A fitted model's guesses for known or invented materials (not calculations)

[ML-r2SCAN+rVV10] AgMnPaS4(110) slab (space group Imma), from the bulk band edges: E_vac − E_CBM = 4.72 eV
[ML-HSE06] CaBiCuSe3 (space group P21/m), (10-1) surface, from the bulk band edges: E_vac − E_CBM = 2.78 eV
[ML-HSE06] MgPbO3(100) slab (space group Pm-3m), from the bulk band edges: E_vac − E_CBM = 5.47 eV
[ML-HSE06] LiMnSb(11-20) slab (space group P63mc), from the bulk band edges: E_vac − E_CBM = 3.17 eV
[ML-r2SCAN] Cs5BiO4F2(001) slab (space group Amm2), from the bulk band edges: E_vac − E_CBM = 1.20 eV
[ML-r2SCAN] KLi2BN2 (space group I4/mmm), (001) surface, from the bulk band edges: E_vac − E_CBM = -1.12 eV
[ML-HSE06] Ag2MgGeTe4(001) slab (space group I-42m), from the bulk band edges: E_vac − E_CBM = 4.36 eV
[ML-HSE06] Ba2Sc2Se5(10-1) slab (space group C2/c), from the bulk band edges: E_vac − E_CBM = 2.93 eV
[ML-r2SCAN] BiOsNbO6(10-10) slab (space group P-31c), from the bulk band edges: E_vac − E_CBM = 4.27 eV
[ML-HSE06] ScAsO4(102) slab (space group I41/amd), from the bulk band edges: E_vac − E_CBM = 2.98 eV
[ML-r2SCAN] LiErAs2P2O12(20-1) slab (space group C2/c), from the bulk band edges (remark: 4f levels left out): E_vac − E_CBM = 4.21 eV
[ML-r2SCAN+rVV10] In2AlAs3 (space group I-4m2), (100) surface, from the bulk band edges: E_vac − E_CBM = 4.36 eV
[ML-HSE06] NiB2S4(0001) slab (space group P-3m1), from the bulk band edges: E_vac − E_CBM = 4.12 eV
[ML-HSE06] Rb2BiMoO4(VO4) (space group Ibca), (001) surface, from the bulk band edges: E_vac − E_CBM = 2.62 eV
[ML-r2SCAN] Sn2O5(102) slab (space group P21), from the bulk band edges: E_vac − E_CBM = 6.14 eV
[ML-r2SCAN] Cu2InAlSe3W(01-1) slab (space group P1), from the bulk band edges: E_vac − E_CBM = 4.05 eV